Predictions of a model fitted to DFT.

We ran ML-HSE06 with spin–orbit coupling on the Zn0.125Cd0.8125Mg0.0625Se/InxAl1−xSb (x = 0.4375) interface, strained to GaSb (001) (remark: this method failed a lab check) and found that its hole barrier from the first layer into the second is -1.42 eV.